# Learned estimates of DFT results for possibly hypothetical materials (not calculations)

We ran ML-r2SCAN with HSE06 band edges on Ga at the Cu position in sulvanite-type copper vanadium selenide (under the most favorable growth conditions for the defect) (remark: further charges may be stable) and found that its formation energy with Fermi level in mid gap is 1.4 eV.
When Ta6SbAsSe3S (C2/c) is calculated with ML-HSE, the estimated band gap is 0.0 eV.
We ran ML-r2SCAN+rVV10 on BL HfSiTe (remark: this method failed a lab check) and found that its work of separation is 0.44 J/m².
We ran ML-r²SCAN on a neutral vacancy on the Se sublattice in Ca10As2Se7 (P-1) (Se-rich) and found that its formation energy is 5.0 eV.